* NaSb$_3$O$_4$Br$_2$(001) surface (No. 38): ML-DFT (r2SCAN) ionisation energy 6.36 eV
* La2PdSiO6 (P-1): ML-DFT (r2SCAN) B$_0$ 120 GPa
* P63/mmc VP(10-10) on Fm-3m Cu(111), fit 4: ML-r2SCAN+rVV10 (remark: this method failed a lab check) ideal work of separation 2.59 J m⁻²
* Mo4Ni3 (P6/mmm): ML-DFT (r2SCAN) predicted band-gap energy 0.00 eV